Output of a DFT surrogate for known or invented materials (not calculations)

ML-r2SCAN meta-GGA run on triclinic neodymium silver sulfide (NdAg₃S₃) (space group P-1) finished: hole effective mass including the polaron correction = 1.20 m_0
ML-r²SCAN+U run on Zn3SiTe3Ir2O18 (space group P2/m) finished: max. polar LO freq. = 854 1/cm
ML-r²SCAN shifted to the HSE06 gap run on RaLu2CdP2O11 (space group P2/m) finished: refractive index at 589 nm = 1.78
ML-r²SCAN + SOC run on SrCaF4 (space group P4/mmm) finished: VB spin splitting = 0.00 meV
ML-r2SCAN meta-GGA run on YMgIr2 (space group Pnma) finished: small-sphere absorption in water over the 700–1350 nm range = 4.34 μm²/μm³
ML-r²SCAN+rVV10 shifted to the HSE06 gap run on triclinic C₈H₂₂CeBa₃O₃ (space group P-1) finished: ideal solar conversion efficiency of a 0.5 micron thick PV cell without phonon-assisted absorption = 1.1 %
ML-r²SCAN+U run on monoclinic strontium cobalt bismuth oxide (Sr₁₆Co₁₅BiO₄₈) (space group Cm) finished: largest site-resolved magnetic moment = 2.59 μ_B
ML-r²SCAN+rVV10 run on tetragonal potassium strontium iridium silicide (KSrIr₃Si₃) (space group P4/nmm) finished: root-mean-square Fermi velocity = 5.18 ×10⁵ m/s
ML-r2SCAN meta-GGA run on HfRhGe2 (space group Pbam) finished: lowest-energy plasmon = 19.6 eV
ML-DD-r²SCANH with spin-orbit coupling run on orthorhombic Ba₄Si₃O₁₀ (space group Fmm2) finished: DD-r²SCANH direct–fundamental gap difference E_g,dir − E_g = 0.016 eV
ML-r2SCAN meta-GGA run on rhombohedral CdZn₁₂Te₁₀S₃ (space group R3) finished: ρ_calc = 5.38 g cm⁻³
ML-r2SCAN meta-GGA run on orthorhombic Nb-Zn-Tc compound Nb₃Zn₄Tc₃ (space group Cmmm) finished: net spin moment = 0.000 μ_B/atom